Estimated by a model fitted to DFT

YB4(100)/Ti9Se2(010) junction by surrogate r²SCAN+rVV10 => interface separation energy 2.05 J/m^2
Sc2C(0001)/TaIr3(111) junction by surrogate r²SCAN+rVV10 => interface separation energy 4.51 J/m^2
ZrSiS(001)/RbCaF3(100) junction by surrogate r²SCAN+rVV10 (remark: this method failed a lab check: work of separation) => interface separation energy 0.35 J/m^2
Na(110)/HfB2(11-20) junction by surrogate r²SCAN+rVV10 => interface separation energy 1.64 J/m^2
IrO2(110)/MgAu(100) junction by surrogate r²SCAN+rVV10 => interface separation energy 4.11 J/m^2
AgTaF6(001)/AlF3(01-12) junction by surrogate r²SCAN+rVV10 => interface separation energy 0.75 J/m^2
TaRu(101)/ZnF2(100) junction by surrogate r²SCAN+rVV10 (remark: this method failed a lab check: work of separation) => interface separation energy 2.39 J/m^2
Be(10-11)/ScGe(010) junction by surrogate r²SCAN+rVV10 => interface separation energy 2.32 J/m^2